Neural-network predictions

| Compound | Space group | Case | Method | Remark | (+/0) CTL above the VBM [eV] |
|---|---|---|---|---|---|
| wurtzite-derived Mg₂PN₃ | - | N_P defect | ML-HSE06 | further charges may be stable | 1.10 |
| Ba₃Sc₂IrO₉ | Immm, #71 | C_O defect | ML-r2SCAN+rVV10 with HSE06 band edges | further charges may be stable | 1.45 |
| Ga₂SbAsSe₂ | Pbam, #55 | Gaᵢ defect | ML-HSE06 | further charges may be stable | 1.46 |
| ZnInGaO₄ | R3m, #160 | Sn_Ga defect | ML-r2SCAN with HSE06 band edges | further charges may be stable | 2.98 |
| ordered In₀.₅Ga₀.₅P | P-4m2, #115 | vanadium incorporated on the Ga sublattice | ML-HSE06 | further charges may be stable | 0.01 |
| MgCd₂S₃ | Cc, #9 | Pm_Cd defect | ML-HSE06 | further charges may be stable; 4f levels left out | 2.83 |
| CaYAuS3 | Cmcm | Au vacancy | ML-r2SCAN with HSE06 band edges | further charges may be stable | 0.21 |
| Sr₅V₃O₁₂F | P6₃/m, #176 | Hᵢ defect | ML-r2SCAN with HSE06 band edges | further charges may be stable | 3.92 |
| Mg₃In₂P₄ | C2/c, #15 | Inᵢ defect | ML-r2SCAN with HSE06 band edges | further charges may be stable | 1.57 |
| CaCuAs | P6₃/mmc, #194 | Mg_Cu defect | ML-HSE06 | further charges may be stable | 0.44 |
| B3 BeTe | - | Hᵢ defect | ML-HSE06 | further charges may be stable | 0.83 |
| AgSc₂AsS₂ | I-4m2, #119 | F_S defect | ML-r2SCAN+rVV10 with HSE06 band edges | further charges may be stable | 0.86 |